| compound | space group | method | incompressibility [GPa] |
|---|---|---|---|
| Ra₅P₃O₁₂Cl | P6₃/m, hexagonal | ML-r2SCAN+rVV10 | 64 |